* rhombohedral indium monoselenide (0001) with a tetragonal lead tetrafluoride (001) overlayer: ML-r2SCAN+rVV10 (remark: this method failed a lab check) interface separation energy 0.35 J/m²
* cubic Laves phase MgCu₂(110) with a body-centered cubic molybdenum(110) overlayer: ML-r2SCAN+rVV10 (remark: this method failed a lab check) interface separation energy 3.59 J/m²
* tetragonal Ti₅Se₄(110) with a cubic magnesium sulfide (100) overlayer: ML-r2SCAN+rVV10 (remark: this method failed a lab check) interface separation energy 0.65 J/m²
* R-3m As(0001) on F-43m InP(100): ML-r2SCAN+rVV10 (remark: this method failed a lab check) interface separation energy 0.60 J/m²
* cubic SiGe(110) with a scheelite-type CaZnF₄(001) overlayer: ML-r2SCAN+rVV10 (remark: this method failed a lab check) interface separation energy 0.99 J/m²
* tetragonal Si₃Ge(112) [diamond structure (110)] with an orthorhombic FeAl₆(001) overlayer: ML-r2SCAN+rVV10 (remark: this method failed a lab check) interface separation energy 2.22 J/m²
* Pnma Tl2BeF4(100) on P-3m1 BaMg2Bi2(0001): ML-r2SCAN+rVV10 (remark: this method failed a lab check) interface separation energy 0.73 J/m²
* tetragonal AlInAs₂(001) [zincblende (100)] with a cubic CoGa(110) overlayer: ML-r2SCAN+rVV10 (remark: this method failed a lab check) interface separation energy 1.32 J/m²
* Pm-3m YAg(111) on Fm-3m CaF2(111): ML-r2SCAN+rVV10 (remark: this method failed a lab check) interface separation energy 0.72 J/m²
* Pmmn RuB2(001) on Pnma CaTiO3(010): ML-r2SCAN+rVV10 (remark: this method failed a lab check) interface separation energy 2.27 J/m²
* cubic rubidium telluride (110) with an orthorhombic IrGe(001) overlayer: ML-r2SCAN+rVV10 (remark: this method failed a lab check) interface separation energy 0.80 J/m²
* P-3m1 Ti2O(01-11) on P63/mmc Pr(0001): ML-r2SCAN+rVV10 (remark: this method failed a lab check) interface separation energy 2.28 J/m²
* cubic vanadium nitride (100) with a tantalum nitride (10-10) [P-6m2] overlayer: ML-r2SCAN+rVV10 (remark: this method failed a lab check) interface separation energy 2.73 J/m²
* cubic titanium nickel tin (110) with a cubic xenon(111) overlayer: ML-r2SCAN+rVV10 (remark: this method failed a lab check) interface separation energy 0.22 J/m²
* tetragonal tin dioxide (110) with an orthorhombic GaO₂H(100) overlayer, coincidence cell 3: ML-r2SCAN+rVV10 (remark: this method failed a lab check) interface separation energy 0.98 J/m²
* cubic magnesium phosphide (110) with a hexagonal boron nitride (0001) overlayer: ML-r2SCAN+rVV10 (remark: this method failed a lab check) interface separation energy 0.28 J/m²